Machine-learning estimates, not calculations

P-62m Pt2Ge(10-10) on Pmmn RuB2(001) / ML-r2SCAN+rVV10 / work of separation per unit area: 3.6 J m-2
film of Na(110) on KCl(001) / ML-r2SCAN+rVV10 (remark: this method failed a lab check: a work of adhesion's change between two substrates) / interface separation energy: 0.2 J m-2
cubic CoSi(110)/hexagonal C(0001) stack / ML-r2SCAN+rVV10 / work of separation per unit area: 0.3 J m-2
cubic ZrC(100)/cubic Pt(111) stack / ML-r2SCAN+rVV10 / work of separation per unit area: 3.6 J m-2
hexagonal Mg(0001)/tetragonal ZnF2(101) stack / ML-r2SCAN+rVV10 (remark: this method failed a lab check: work of separation) / work of separation per unit area: 1.9 J m-2
hexagonal WC(10-11)/trigonal TiTe2(0001) stack / ML-r2SCAN+rVV10 / work of separation per unit area: 1.4 J m-2
film of Rh(001) on rutile-type TiO2(101) / ML-r2SCAN+rVV10 (remark: this method failed a lab check: a work of adhesion's change between two substrates) / interface separation energy: 1.9 J m-2
tetragonal V3B2(100)/orthorhombic RuAl2(111) stack / ML-r2SCAN+rVV10 (remark: this method failed a lab check: work of separation) / work of separation per unit area: 4.1 J m-2
tetragonal CuAu(101)/tetragonal TmOI(001) stack / ML-r2SCAN+rVV10 (remark: this method failed a lab check: work of separation) / work of separation per unit area: 0.4 J m-2
orthorhombic Zr3AlN(001)/rhombohedral CaPdF6(01-12) stack / ML-r2SCAN+rVV10 (remark: this method failed a lab check: work of separation) / work of separation per unit area: 6.9 J m-2
trigonal Ta2C(01-11)/monoclinic NbSb2(20-1) stack / ML-r2SCAN+rVV10 / work of separation per unit area: 2.4 J m-2
cubic CoSi(100)/tetragonal V3S(110) stack / ML-r2SCAN+rVV10 / work of separation per unit area: 3.6 J m-2
cubic PbTiO3(100)/tetragonal Sm2O2Te(102) stack / ML-r2SCAN+rVV10 / work of separation per unit area: 1.8 J m-2
I4/mmm TiGa3(001) on Pm-3m LuPd(110) / ML-r2SCAN+rVV10 / work of separation per unit area: 2.4 J m-2
orthorhombic Cs2S3(010)/rhombohedral TlBiS2(01-12) stack / ML-r2SCAN+rVV10 / work of separation per unit area: 0.3 J m-2
rhombohedral Al2O3(0001)/tetragonal BaSe3(100) stack / ML-r2SCAN+rVV10 / work of separation per unit area: 0.8 J m-2
cubic Pt(100)/cubic ScRh3(100) stack / ML-r2SCAN+rVV10 / work of separation per unit area: 5.6 J m-2
film of Ru(0001) on VSi-terminated V3Si(001) / ML-r2SCAN+rVV10 (remark: this method has passed no lab check, and failed one on pairs that react) / interface separation energy: 5.8 J m-2
hexagonal AlN(10-10)/trigonal Mg4Nb2O9(0001) stack / ML-r2SCAN+rVV10 / work of separation per unit area: 2.1 J m-2
cubic ThN(100)/cubic C(110) stack / ML-r2SCAN+rVV10 (remark: this method failed a lab check: work of separation) / work of separation per unit area: 4 J m-2
orthorhombic NiSb2(101)/orthorhombic RuB2(001) stack / ML-r2SCAN+rVV10 / work of separation per unit area: 2.5 J m-2
Fm-3m KF(100) on P-4m2 Ga2AsP(100) [zincblende (110)] / ML-r2SCAN+rVV10 / work of separation per unit area: 0.4 J m-2
cubic YNi2(111)/cubic VTc(111) stack / ML-r2SCAN+rVV10 / work of separation per unit area: 3.8 J m-2
cubic FeCo(110)/tetragonal TaO2(100) stack / ML-r2SCAN+rVV10 / work of separation per unit area: 2.1 J m-2
cubic MgSc2S4(100)/cubic Si(100) stack / ML-r2SCAN+rVV10 / work of separation per unit area: 1.3 J m-2
I4/mmm In(001) on I41/a CaWO4(101) / ML-r2SCAN+rVV10 (remark: this method failed a lab check: work of separation) / work of separation per unit area: 0.4 J m-2
cubic GaN(111)A/orthorhombic SrZnO2(100) stack / ML-r2SCAN+rVV10 / work of separation per unit area: 1.7 J m-2
I-43d Th3P4(110) on Fm-3m SrS(100) / ML-r2SCAN+rVV10 / work of separation per unit area: 0.8 J m-2
R-3m SnSb2Te4(0001) on R-3m Ba3As2O8(01-12) / ML-r2SCAN+rVV10 / work of separation per unit area: 0.3 J m-2
cubic PrH2(111)/cubic Fe(111) stack / ML-r2SCAN+rVV10 / work of separation per unit area: 3.1 J m-2
F-43m YNiSb(100) on Pm-3m RbCaF3(100) / ML-r2SCAN+rVV10 / work of separation per unit area: 0.9 J m-2
Fm-3m PtSn2(110) on I-42d CuInS2(110) / ML-r2SCAN+rVV10 (remark: this method failed a lab check: work of separation) / work of separation per unit area: 0.7 J m-2